# Neural-network predictions for materials that may not exist (not calculations)

Calculations on monoclinic Ca6Te5Se (space group C2/m, monoclinic) with ML-HSE06 yield an estimated band gap Eg of 2.3 eV. With ML-HSE06, we obtain for LiYCu2F8 (space group I222) an estimated band gap Eg of 5.4 eV. Calculations on CaMgCd2Ge2Br12 (space group P-1) with ML-HSE06 yield an estimated band gap Eg of 3.5 eV. With ML-HSE06, we obtain for tetragonal Zn2Cd3Ge4S9 (space group P41212, tetragonal) an estimated band gap Eg of 2.2 eV. With ML-HSE06, we obtain for orthorhombic Sr2Cu7Mo4O13 (space group Pmma, orthorhombic) an estimated band gap Eg of 0.0 eV. Calculations on triclinic Al2Ga4Ge8Ru6Se3 (space group P-1, triclinic) with ML-HSE06 yield an estimated band gap Eg of 0.8 eV. With ML-HSE06, we obtain for tetragonal Bi2SiO4S (space group P4/mmm, tetragonal) an estimated band gap Eg of 1.9 eV. Calculations on triclinic Cs2TiTe3W3O21 (space group P1, triclinic) with ML-HSE06 yield an estimated band gap Eg of 3.6 eV. With ML-HSE06, we obtain for trigonal KLiPdF6 (space group P312, trigonal) an estimated band gap Eg of 4.7 eV. Calculations on Sr6TaIr2O12 (space group R3m) with ML-HSE06 yield an estimated band gap Eg of 0.6 eV. With ML-HSE06, we obtain for Cs3Na3UVCl14 (space group P4/nmm) an estimated band gap Eg of 2.3 eV. Calculations on triclinic Mg23Be6GeSe30 (space group P1, triclinic) with ML-HSEsol yield an estimated band gap Eg of 2.5 eV. Calculations on cubic Tl3InF6 (space group Im-3m, cubic) with ML-HSE06 yield an estimated band gap Eg of 4.4 eV. With ML-DD-r2SCANH with spin-orbit coupling, we obtain for orthorhombic Mg2CdS3 (space group Cmc21, orthorhombic) an estimated band gap Eg of 4.6 eV. Calculations on Ag16Mg7Ga8SnF56 (space group C2/m) with ML-HSE06 yield an estimated band gap Eg of 3.1 eV. With ML-HSE06, we obtain for Ca2U2MoN3 (space group F-43m) an estimated band gap Eg of 0.0 eV. With ML-HSE06, we obtain for Ba4Ga6O13 (space group I-43m) an estimated band gap Eg of 4.2 eV. Calculations on orthorhombic LaBPt2Tl2 (space group Pmn21, orthorhombic) with ML-HSE06 yield an estimated band gap Eg of 0.0 eV. With ML-HSE06, we obtain for tetragonal Sr2BiP2 (space group P4/mbm, tetragonal) an estimated band gap Eg of 0.0 eV. Calculations on hexagonal AgTcCl4 (space group P63/mmc, hexagonal) with ML-HSE06 yield an estimated band gap Eg of 1.7 eV. Calculations on tetragonal Ni47Cu16Sn (space group I4/mmm, tetragonal) with ML-HSE06 yield an estimated band gap Eg of 0.0 eV. Calculations on tetragonal RbPaSeS2 (space group P4/mmm, tetragonal) with ML-GW (G₀W₀@r2SCAN) yield an estimated band gap Eg of 2.1 eV. With ML-HSE06, we obtain for tetragonal CoPt5As (space group P4/mmm, tetragonal) an estimated band gap Eg of 0.0 eV. Calculations on Mg3Zn3CdAg2GeS10 (space group P1) with an ML model of an optimally tuned hybrid with spin-orbit coupling yield an estimated band gap Eg of 3.4 eV.